Estimates for ideal, clean interfaces

| compound | method | interfacial work of separation [J m-2] |
|---|---|---|
| 6H SiC(0001)A on Pnma CaH2(001) | ML-predicted r2SCAN+rVV10 | 1.9 |
| tetragonal magnesium fluoride (101)/olivine-type beryllium aluminate (100) interface | ML-predicted r2SCAN+rVV10 | 1.6 |